Surrogate-model predictions for real and hypothetical materials.

Cs₃Sn₂Br₃Cl₄ [No. 71]
functional: ML-r2SCAN+rVV10
effective hole mass: 0.170 mₑ

AgCuF₃ [No. 148]
functional: ML-r2SCAN+U
effective hole mass: 7.1 mₑ

GaBiO₃ [No. 167]
functional: ML-r2SCAN
effective hole mass: 1.59 mₑ

aluminium tribromide (AlBr₃) [No. 14]
functional: ML-r2SCAN+rVV10
effective hole mass: 4.8 mₑ

BaSrCa₂Mn₂Se₆ [No. 2]
functional: ML-r2SCAN+rVV10
effective hole mass: 3.4 mₑ

MgSiSe₃ [No. 63]
functional: ML-r2SCAN
effective hole mass: 0.69 mₑ

Ba₃MgGe₂ [No. 72]
functional: ML-r2SCAN
effective hole mass: 0.50 mₑ

K₂RbNbCl₇ [No. 162]
functional: ML-r2SCAN+rVV10
effective hole mass: 11.2 mₑ